Surrogate-model predictions

{"compound": "cubic HfW2(110)/cubic TaIr3(100) junction", "method": "ML-predicted r2SCAN+rVV10", "ideal work of separation (W_sep) [J/m^2]": 5.59}
{"compound": "P6/mmm ZrB2(10-11) on I-42m Zr3GeO8(101)", "method": "ML-predicted r2SCAN+rVV10", "remark": "this method failed a lab check: work of separation", "ideal work of separation (W_sep) [J/m^2]": 1.86}
{"compound": "bcc Li(111)/columbite MgNb2O6(100) junction", "method": "ML-predicted r2SCAN+rVV10", "remark": "this method failed a lab check: work of separation", "ideal work of separation (W_sep) [J/m^2]": 2.1}
{"compound": "tetragonal SrS2(001)/orthorhombic In4Te3(010) junction", "method": "ML-predicted r2SCAN+rVV10", "ideal work of separation (W_sep) [J/m^2]": 0.58}
{"compound": "bcc Cr(111)/tetragonal ZrO2(100) junction", "method": "ML-predicted r2SCAN+rVV10", "remark": "this method failed a lab check: work of separation", "ideal work of separation (W_sep) [J/m^2]": 2.23}
{"compound": "Fm-3m VN(100) on Pm-3m RuAl(111)", "method": "ML-predicted r2SCAN+rVV10", "ideal work of separation (W_sep) [J/m^2]": 3.04}
{"compound": "δ-Ni2Si(001)/fcc Cu(111) junction", "method": "ML-predicted r2SCAN+rVV10", "ideal work of separation (W_sep) [J/m^2]": 3.25}
{"compound": "Fm-3m PtIn2(111) on P63/mmc Cd(0001)", "method": "ML-predicted r2SCAN+rVV10", "ideal work of separation (W_sep) [J/m^2]": 1.2}
{"compound": "Fm-3m Pd(111) on P63/mmc Na3P(10-10)", "method": "ML-predicted r2SCAN+rVV10", "remark": "this method failed a lab check: work of separation", "ideal work of separation (W_sep) [J/m^2]": 1.65}
{"compound": "SiC(111)B (F-43m)/cubic ZrO2(111) junction", "method": "ML-predicted r2SCAN+rVV10", "ideal work of separation (W_sep) [J/m^2]": 2.42}
{"compound": "β′-NbRu(101)/cubic NbO(100) junction", "method": "ML-predicted r2SCAN+rVV10", "ideal work of separation (W_sep) [J/m^2]": 4.62}
{"compound": "cubic CaS(100)/rhombohedral AgScO2(0001) junction", "method": "ML-predicted r2SCAN+rVV10", "ideal work of separation (W_sep) [J/m^2]": 1.27}
{"compound": "orthorhombic ScGe(001)/hexagonal TaB2(0001) junction", "method": "ML-predicted r2SCAN+rVV10", "ideal work of separation (W_sep) [J/m^2]": 3.34}
{"compound": "trigonal TiSe2(0001)/hexagonal GaN(0001)A junction", "method": "ML-predicted r2SCAN+rVV10", "remark": "this method failed a lab check: work of separation", "ideal work of separation (W_sep) [J/m^2]": 1.38}
{"compound": "rhombohedral YOF(01-12)/antifluorite Mg2Si(111) junction", "method": "ML-predicted r2SCAN+rVV10", "ideal work of separation (W_sep) [J/m^2]": 0.88}
{"compound": "orthorhombic CoGe2(110)/cubic YPt3(100) junction", "method": "ML-predicted r2SCAN+rVV10", "ideal work of separation (W_sep) [J/m^2]": 3.94}